Estimated by a model fitted to DFT

crystal, space group, system, functional, remark, result
bixbyite In2O3, Ia-3, Y at a site normally held by In as a nearest neighbour of substitutional La on the In site, ML-predicted HSE06, -, binding energy (positive if they attract) (between neutral defects) 0.02 eV
monoclinic HfO2, -, first-neighbour pair formed by Re at a site normally held by Hf and As on the O sublattice, ML-predicted HSE06, shallow levels aren't counted, 0/-1 thermodynamic level (from VBM) 4 eV
rock-salt MgO, -, F_O-V_O pair, surrogate HSE06, shallow levels aren't counted, transition level above valence band (+2/+1) 3.3 eV
bulk 2H-MoS2, -, Zr replacing a Mo atom beside C at a S site, ML-HSE06, shallow levels aren't counted, transition level above valence band (0/-1) 0.16 eV